Surrogate-model predictions

formula  functional  remark  work of separation [J/m²]
fluorite-type PtIn₂ (110)/D022 NbGa₃ (001)  ML-predicted r2SCAN+rVV10  -  2.2
tetragonal WSi₂ (001)/cubic TmMg (100)  ML-predicted r2SCAN+rVV10  -  3.76
Fm-3m GdSb(100) on Fm-3m Fe3Al(110)  ML-predicted r2SCAN+rVV10  -  2.23
hexagonal NiSb (101̄0)/orthorhombic Ag₃PS₄ (010)  ML-predicted r2SCAN+rVV10  this method failed a lab check: work of separation  0.5
Pd (001)/C-terminated W₂C (110) (ζ-Fe2N structure)  ML-predicted r2SCAN+rVV10  this method has passed no lab check, and failed one on pairs that react  3.62
Mo (110)/NbSi₂ (0001) (C40 structure)  ML-predicted r2SCAN+rVV10  this method has passed no lab check, and failed one on pairs that react  4.68
tetragonal LaCuOSe (102)/hexagonal SrP (101̄0)  ML-predicted r2SCAN+rVV10  -  1.04
L12 HfIr₃ (110)/A15 Nb₃Au (100)  ML-predicted r2SCAN+rVV10  -  5.55
cubic Ir (110)/cubic BaMoO₃ (111)  ML-predicted r2SCAN+rVV10  -  4.02
Os(0001) on Si-ended CoSi(111) (FeSi structure)  ML-predicted r2SCAN+rVV10  this method has passed no lab check, and failed one on pairs that react  4.23
orthorhombic CaAg (010)/cubic Li₃Sb (111)  ML-predicted r2SCAN+rVV10  this method failed a lab check: work of separation  0.92
Pd (111)/WSi₂ (110) (molybdenum disilicide structure)  ML-predicted r2SCAN+rVV10  this method has passed no lab check, and failed one on pairs that react  4.26
Zr (0001)/Li₂SiO₃ (100) (lithium metasilicate structure)  ML-predicted r2SCAN+rVV10  this method failed a lab check: a work of adhesion's change between two substrates  1.05
Au(001) on YAlO3(001) (orthorhombic perovskite structure)  ML-predicted r2SCAN+rVV10  this method failed a lab check: a work of adhesion's change between two substrates  1.02
spinel ZnAl₂S₄ (111)/rhombohedral KSmS₂ (0001)  ML-predicted r2SCAN+rVV10  -  0.89
hexagonal TiB₂ (101̄1)/cubic GaAs (110)  ML-predicted r2SCAN+rVV10  this method failed a lab check: work of separation  1.57
tetragonal Ti₅Si₄ (101)/C15 MgCu₂ (100)  ML-predicted r2SCAN+rVV10  -  2.95
Rh(001) on Ta2O5(110) (B-type pentoxide structure)  ML-predicted r2SCAN+rVV10  this method failed a lab check: a work of adhesion's change between two substrates  1.52
P-1 HfZrO4(101) [baddeleyite (-101)] on P3121 Se(10-10)  ML-predicted r2SCAN+rVV10  -  0.53
B2 ErMg (110)/δ-Ni₂Si (100)  ML-predicted r2SCAN+rVV10  -  3.66
I4/mcm Mo2B(211) on C2/c Pd5B2(100)  ML-predicted r2SCAN+rVV10  -  3.63
B2 TiRe (111)/bcc K (110)  ML-predicted r2SCAN+rVV10  -  1.22
Fm-3m Rh(100) on Pm-3n V3Ge(100)  ML-predicted r2SCAN+rVV10  -  5.58
hexagonal Zn (0001)/cubic YPd₃ (111)  ML-predicted r2SCAN+rVV10  -  2.38
PbFCl-type CaHBr (001)/cubic HfO₂ (110)  ML-predicted r2SCAN+rVV10  -  0.33
cubic BaMoO₃ (100)/monoclinic CuAl (101̄)  ML-predicted r2SCAN+rVV10  -  1.99
tetragonal TaMoN (001)/zircon-type HfSiO₄ (110)  ML-predicted r2SCAN+rVV10  this method failed a lab check: work of separation  1.23
Cmcm DyCl3(021) on Cmm2 V2MoO8(010)  ML-predicted r2SCAN+rVV10  -  0.3
Fm-3m Co2MnSi(111) on P63/mmc MoSe2(0001)  ML-predicted r2SCAN+rVV10  this method failed a lab check: work of separation  1.27
CsCl-type LiTl (100)/orthorhombic PtSi (011)  ML-predicted r2SCAN+rVV10  -  1.91
α-Pt₂Si (100)/rhombohedral PdCoO₂ (011̄5)  ML-predicted r2SCAN+rVV10  -  2.39
trigonal Ta₂C (011̄1)/fluorite-type NiSi₂ (110)  ML-predicted r2SCAN+rVV10  -  3.04